Estimates, from a fitted model

Columns: ML-estimated fusion temperature [K]; ML-estimated formation enthalpy [eV/atom]; ML-estimated thermal conductivity [W/(m K)]; ML-estimated highest zone-center phonon frequency [cm-1]; ML-estimated volume per atom [Å³/atom]
As4In2Sr3: 1478 -0.94 1.50 220 28
F6LaRb3: 1217 -3.50 1.19 390 22
ErPt: 2210 -1.20 29.9 150 21
TlGaSiS4: 1041 -0.84 0.94 590 25
LiS2Yb (space group R-3m): 1667 -2.04 2.60 310 19.6
I6Rb3Y: 909 -1.69 0.56 160 48
K2HfCl6: 1015 -2.27 1.06 330 28
GePd3Y (space group P4mm): 1476 -0.85 10.6 260 17.2
Br6GdRb3: 977 -2.10 0.72 180 39
Mn2O4Se: 1297 -1.62 1.94 810 13.6
Mn5P6Sc2Sr: 1632 -0.98 3.08 380 17.2
AsSBr: 473 -0.34 1.39 370 26
As2BiSe6Tl: 775 -0.23 0.51 270 26
Br3N: 249 0.20 1.33 790 30
Br6HfRb2 (space group Fm-3m): 1064 -1.93 0.59 220 34
Rh2Sn2Tm: 1743 -0.80 19.5 240 19.5